Estimates, from a fitted model

# ML-estimated low-frequency dielectric constant; ML-estimated volume per atom [Å³]; ML-estimated shear modulus [GPa]
rhombohedral Ca3EuNb3O12 (R-3m, no. 166), 26.9 12.87 69
tetragonal SrTi2MnO6 (P4mm, no. 99), 165 11.37 86
KTaS3, 39.1 23.9 18.4
Al0.36Ga3.64Y2O9, 12.3 11.48 84
MgRbV3O9, 8.8 15.45 27.4
Gd2MgMnO6, 19.2 11.19 88
Yb3ZrTaAg2O10, 27.7 12.92 64
Cd2Si, 22.8 21.9 33.3
Ca0.2Pr0.8MnO3, 19.5 11.73 77
MnBC5Br2O5, 3.93 18.25 8.7
ZnMo0.6W0.4O4, 10.9 12.96 35.3
MgZrSb2O8, 14.6 11.45 96
triclinic Nb2Ni3SeO11 (P-1, no. 2), 11.3 11.31 62
CrSn3BiO9, 25.1 12.14 83
LaPr3In4O12, 23.4 13.92 65
Sr2Zn0.7Mg0.3Ge2O7, 9.0 14.84 37.7
Li2MgPdO4, 11.0 9.19 67
tetragonal Sr2ZnPb2O7 (P-421m, no. 113), 17.1 14.39 42.3
Eu2WS4, 13.3 23.1 30.7
H2MgTiO4, 16.5 8.72 66
Mn2TeO5, 13.0 12.01 53
Mn2Ag10Ge5O17, 9.6 14.02 21.5
Li2Ni2B12O21, 6.3 8.81 67
rhombohedral YbBr2.76I0.24 (R-3, no. 148), 7.0 33.8 9.0